# Output of a DFT surrogate for known or invented materials (not simulated directly)

Ga4AlP5 (space group R3m, rhombohedral), missing Al atom (v(Al)); ML-r2SCAN+rVV10 with HSE06 band edges (remark: further charges may be stable); (-1/0) thermodynamic transition level above the valence band edge: 0.78 eV
SiOSe (space group P4/nmm, tetragonal), N on the Se site (N(Se)); ML-r2SCAN with HSE06 band edges (remark: further charges may be stable); (-1/0) thermodynamic transition level above the valence band edge: 1.20 eV
Sr9Cu2Zn4O14 (space group C2/m, monoclinic), N on the O site (N(O)); ML-DD-RSH-CAM (remark: further charges may be stable); (-1/0) thermodynamic transition level above the valence band edge: 3.12 eV
indium monoselenide (space group C2/m, monoclinic), N on the Se site (N(Se)); ML-HSE (remark: further charges may be stable); (-1/0) thermodynamic transition level above the valence band edge: 0.29 eV
Hf2N2S (space group P-3m1, trigonal), F on the S site (F(S)); ML-r2SCAN with HSE06 band edges (remark: further charges may be stable); (-1/0) thermodynamic transition level above the valence band edge: 2.07 eV
Cd4SSe3 (space group Pmm2), In on Cd's site; ML-r2SCAN+rVV10 with HSE06 band edges (remark: further charges may be stable); (-1/0) thermodynamic transition level above the valence band edge: 1.93 eV
BaCu2S2 (space group P-3m1, trigonal), Cu antisite on the Ba site (Cu(Ba)); ML-r2SCAN with HSE06 band edges (remark: further charges may be stable); (-1/0) thermodynamic transition level above the valence band edge: 0.04 eV
Y3AgSiS7 (space group P63, hexagonal), Ag self-interstitial (Ag(i)); ML-HSE (remark: further charges may be stable); (-1/0) thermodynamic transition level above the valence band edge: 2.47 eV
ZnGa2SiAs4 (space group I-42m, tetragonal), Mo on the As site (Mo(As)); ML-DD-RSH-CAM (remark: further charges may be stable); (-1/0) thermodynamic transition level above the valence band edge: 0.98 eV
Ba2SrIn2Ga4S12 (space group P1), Ba on Ga's site; ML-r2SCAN+rVV10 with HSE06 band edges (remark: further charges may be stable); (-1/0) thermodynamic transition level above the valence band edge: 1.24 eV
SrTcO4I (space group C2/m), interstitial O; ML-HSE (remark: further charges may be stable); (-1/0) thermodynamic transition level above the valence band edge: 1.23 eV
Cs2PbGe (space group I-42d), Cs vacancy; ML-r2SCAN with HSE06 band edges (remark: further charges may be stable); (-1/0) thermodynamic transition level above the valence band edge: 0.18 eV